Estimates for ideal, clean interfaces

At the ML-predicted r2SCAN+rVV10 level, Fm-3m DyH2(111) on P63/mmc Tl(0001) shows a work of separation (WoS) of 1.13 J m-2.
According to ML-predicted r2SCAN+rVV10, a C2/c Ta6S(100)/Fm-3m Na2Te(110) stack (remark: this method failed a lab check: work of separation) has a work of separation (WoS) of 0.97 J m-2.
At the ML-predicted r2SCAN+rVV10 level, a R-3m Bi(0001)/Cc Cu2SnS3(010) stack (remark: this method failed a lab check: work of separation) shows a work of separation (WoS) of 0.56 J m-2.
According to ML-predicted r2SCAN+rVV10, a Cmcm BaZnOS(010)/Cmcm SnSe(010) stack has a work of separation (WoS) of 0.37 J m-2.